| Formula | Space group | System | Theory | Remark | Result |
|---|---|---|---|---|---|
| monoclinic LaNb3O9 | C2/m | - | ML-r2SCAN meta-GGA | - | mean lattice thermal conductivity with one isotope of each element at 300 K by the Boltzmann equation in r2SCAN 3.3 W/(m K) |
| Os2Be2SiP | C2 | - | ML-r2SCAN meta-GGA | - | bulk modulus 227 GPa |
| BaSrZn5Ge3Pd | P1 | - | ML-GGA-PBEsol | - | bulk modulus 65 GPa |
| a-Ba–W–Sn–O (17.6 at.% Ba, 9.7 at.% W, 8.6 at.% Sn and 64 at.% O) | - | - | ML-r2SCAN+rVV10 | a learned potential made the glass | Young's modulus 47.0 GPa |
| monoclinic CuMgBeAlS4 | Pc | (010) surface plane | ML-r2SCAN+rVV10 | - | ionization energy 5.63 eV |
| amorphous Hf44Si34Ta22 oxide | - | - | ML-r2SCAN+rVV10 | a learned potential made the glass | density 6.40 g/cm³ |
| orthorhombic CaPd6Ag5 | Immm | (011) surface plane | ML-RPBE | - | adsorption energy of C by RPBE 2.81 eV |
| GaSb0.0625As0.9375/Ge0.875Si0.125 heterojunction on a (110) GaAs0.1875P0.8125 substrate | - | - | ML-HSE06 + spin-orbit coupling | this method failed a lab check | hole barrier from the first layer into the second -0.33 eV |
| trigonal Rb3V5O14 | P31m | - | ML-HSE06, on the structure from r2SCAN | - | electronic permittivity in HSE06 3.65 |
| 1L antimonene in contact with Zn(0001) | - | - | ML-r2SCAN+rVV10 with HSE06 band edges | this method failed a lab check | electron barrier 0.71 eV |
| a-Na–Ga–O (29.5 at.% Na, 22.3 at.% Ga and 48.2 at.% O) | - | - | ML-r2SCAN meta-GGA | a learned potential made the glass | static dielectric constant 9.2 |
| cubic Sc21Mn8C12Bi7 | Fm-3m | - | ML-r2SCAN meta-GGA | - | estimated band gap 0.00 eV |
| orthorhombic Ca2BiO2(AsO4) | Cmc21 | substitutional N impurity at the As site (NAs) | ML-HSE06 hybrid DFT | further charges may be stable | transition level above valence band (0/-1) 2.52 eV |
| monoclinic GeSi2As3 | C2/m | substitutional C impurity at the As site (CAs) | ML-r2SCAN+rVV10 with HSE06 band edges | further charges may be stable | transition level above valence band (0/-1) 0.16 eV |
| monoclinic Na2Sr6Si4O15 | P21/c | - | ML-HSE06 hybrid DFT | - | estimated band gap 6.27 eV |
| a-GeSiTe (atomic ratio Ge:Si:Te = 15:35:50) | - | - | ML-r2SCAN with HSE06's shift | a learned potential made the glass; this method failed a lab check | estimated Tauc gap 0.91 eV |